# Approximate values from a learned model for known or invented materials

When AlSb (001) contacted by Ta₂C is calculated with ML-r²SCAN, the interfacial energy γ is 1.5 J m⁻².
When InAlAs₂ (001) contacted by Au₃Cu is calculated with ML-r²SCAN, the interfacial energy γ is 0.5 J m⁻².
We ran ML-r²SCAN on In₂AsP (001) contacted by NiB and found that its interfacial energy γ is 0.9 J m⁻².
We ran ML-r²SCAN on VNi2 on GaAs(001) and found that its interfacial energy γ is 1.0 J m⁻².
When WB2 on Ge(001) is calculated with ML-r²SCAN, the interfacial energy γ is 1.8 J m⁻².
We ran ML-r²SCAN on F-terminated diamond (110) contacted by Sc₃Si₅ and found that its interfacial energy γ is -4.3 J m⁻².
When GaN (0001) contacted by MgGa₂ is calculated with ML-r²SCAN, the interfacial energy γ is 0.9 J m⁻².
We ran ML-r²SCAN on VNi3 on Si(111) and found that its interfacial energy γ is -0.3 J m⁻².